## SnAl2Si2O8 [P-1]
ML-r²SCAN shifted to the HSE06 gap with spin–orbit coupling results
constringence: 32.1

## Fr3PrAlSb3O10 [Pm, monoclinic]
ML-r²SCAN shifted to the HSE06 gap results
constringence: 22.5

## Cs2Hf3H2F16 [P42/m]
ML-r²SCAN shifted to the HSE06 gap results
constringence: 96

## Fr3LaSb2Te6 [P-3m1]
ML-r²SCAN shifted to the HSE06 gap results
constringence: 4.35